Machine-learning estimates, not calculations

At the ML-estimated HSE06 level, H at an interstitial site next to an interstitial K atom in bulk hexagonal BN shows a binding energy (positive if they attract) (Fermi level at the valence band's top) of -0.77 eV.
At the ML-predicted HSE06 level, the Li_Zr-Cu_i complex in baddeleyite (ZrO2) shows an energy gain upon Li_Zr(-3) + Cu_i(+2) → Li_Zr–Cu_i(-1) of 2.55 eV.